These calculated values have been blurred a little, so none is exact

Calculations on a Nb-on-Hf substitution neighboring a missing O atom in monoclinic HfO$_{2}$ with approximate hybrid DFT (HSE06) yield a binding energy of the complex (positive = bound) for Fermi level in the middle of the gap of -0.32 eV.